Formula	Space group	Theory	n⊥c (λ = 589 nm)
Al2 As4 Mg1 Si1	I-42m	ML-r²SCAN shifted to the HSE06 gap	3.23
Ba5 Br2 O9 Ta2	P63/mmc	ML-r²SCAN shifted to the HSE06 gap	1.90
CsMg4Sb3	P4/mmm	ML-r²SCAN+rVV10 shifted to the HSE06 gap	3.26
Cr1 N6 Na3 O12	R-3	ML-r²SCAN+U shifted to the HSE06 gap	1.78
Li3 Sc3 Te8 Zr1	R-3m	ML-r²SCAN shifted to the HSE06 gap	3.85
Ag1 F4 H3	R-3c	ML-r²SCAN shifted to the HSE06 gap	1.47
dicesium plutonium hexachloride	I4/mmm	ML-r²SCAN+rVV10 shifted to the HSE06 gap	1.79
Cs2 F6 Ru1	P-3m1	ML-r²SCAN shifted to the HSE06 gap	1.61